Estimated by a model fitted to DFT

Formula  Functional  Remark  Result
Fm-3m CoSi2(110) on I-42d CuGaS2(101)  ML-predicted r²SCAN+rVV10  this method failed a lab check: work of separation  interface separation energy 1.41 J/m2
NbBO4 (100)/CuGaSe2 (101)  ML-predicted r²SCAN+rVV10  -  interface separation energy 0.41 J/m2
ScPtSb (110)/HfSiO4 (101)  ML-predicted r²SCAN+rVV10  -  interface separation energy 1.43 J/m2
VN (100)/Co2Si (001)  ML-predicted r²SCAN+rVV10  -  interface separation energy 2.5 J/m2
TiGe2 (111)/Ta4AlC3 (0001)  ML-predicted r²SCAN+rVV10  -  interface separation energy 3.67 J/m2
AcH2 (110)/ThGe (100)  ML-predicted r²SCAN+rVV10  -  interface separation energy 1.31 J/m2
Fe2B (211)/YSe (100)  ML-predicted r²SCAN+rVV10  -  interface separation energy 1.87 J/m2
TaN (10-11) (P-6m2)/SrPd2 (110)  ML-predicted r²SCAN+rVV10  -  interface separation energy 3.21 J/m2
LaPd3 (100)/TiRu (100)  ML-predicted r²SCAN+rVV10  -  interface separation energy 5.21 J/m2
Li (110) deposited on PbWO4 (001)  ML-predicted r²SCAN+rVV10  this method failed a lab check: a work of adhesion's change between two substrates  work of interfacial separation per unit area 1.47 J/m2
Cmcm TiSi2(010) on Pm-3n V3Sn(100)  ML-predicted r²SCAN+rVV10  -  interface separation energy 4.24 J/m2
I4/mmm HfH2(101) on Fddd InOF(011)  ML-predicted r²SCAN+rVV10  this method failed a lab check: work of separation  interface separation energy 1.71 J/m2
NbPd3 (112)/Os (0001)  ML-predicted r²SCAN+rVV10  -  interface separation energy 5.43 J/m2
BaMoO3 (110)/ZnGa2O4 (110)  ML-predicted r²SCAN+rVV10  this method failed a lab check: work of separation  interface separation energy 2.74 J/m2
P-6m2 WN(10-10) on Im-3m Ta(110)  ML-predicted r²SCAN+rVV10  -  interface separation energy 4.43 J/m2
CoGe2 (110)/AlInAs2 (001) [zincblende (100)]  ML-predicted r²SCAN+rVV10  this method failed a lab check: work of separation  interface separation energy 1.56 J/m2
TaRu (101)/HfSi (110)  ML-predicted r²SCAN+rVV10  -  interface separation energy 3.54 J/m2
Bi (0001)/TiGa3 (001)  ML-predicted r²SCAN+rVV10  -  interface separation energy 1.12 J/m2
MgAu (111)/Th (111)  ML-predicted r²SCAN+rVV10  -  interface separation energy 2.48 J/m2
NdSb (100)/V3Sb (100)  ML-predicted r²SCAN+rVV10  -  interface separation energy 1.85 J/m2
RuO2 (110)/Ge2As2Te5 (0001)  ML-predicted r²SCAN+rVV10  this method failed a lab check: work of separation  interface separation energy 0.56 J/m2
BaNbO3 (110)/CuGaSe2 (101)  ML-predicted r²SCAN+rVV10  this method failed a lab check: work of separation  interface separation energy 0.88 J/m2
Ti2AlN (0001)/ZrCoBi (110)  ML-predicted r²SCAN+rVV10  this method failed a lab check: work of separation  interface separation energy 3.56 J/m2
BeS (100)/ZnAl2Se4 (100)  ML-predicted r²SCAN+rVV10  -  interface separation energy 0.79 J/m2
Ta2Si (211)/Fe2B (211)  ML-predicted r²SCAN+rVV10  -  interface separation energy 4.51 J/m2
Bi (0001) deposited on PdSi (111)  ML-predicted r²SCAN+rVV10  this method has passed no lab check, and failed one on pairs that react  work of interfacial separation per unit area 1 J/m2
ZrSi2 (021)/Mg3Sb2 (10-11)  ML-predicted r²SCAN+rVV10  this method failed a lab check: work of separation  interface separation energy 0.78 J/m2
NdSe (100)/ScN (100)  ML-predicted r²SCAN+rVV10  this method failed a lab check: work of separation  interface separation energy 0.85 J/m2
Pm-3m Cu3Au(100) on I41/amd Mg2NF(001)  ML-predicted r²SCAN+rVV10  this method failed a lab check: work of separation  interface separation energy 1.45 J/m2
tetragonal BaTiO3 (100)/Bi2Al4O9 (001)  ML-predicted r²SCAN+rVV10  -  interface separation energy 0.96 J/m2
Cu2MgSiS4 (010)/KLaO2 (10-14)  ML-predicted r²SCAN+rVV10  -  interface separation energy 0.45 J/m2
Hf5Si3 (0001)/LaRh (010)  ML-predicted r²SCAN+rVV10  -  interface separation energy 2.31 J/m2